crystal & symmetry & method & cohesive energy Ec [eV atom⁻¹] \\
\hline
Ta3WFe2N (tantalum tungsten iron nitride) & Fd-3m, #227 & ML-DFT-r2SCAN & 7.1 \\
Ce2NdS3Se2Y & I-4m2, #119 & ML-r2SCAN+rVV10 & 5.9 \\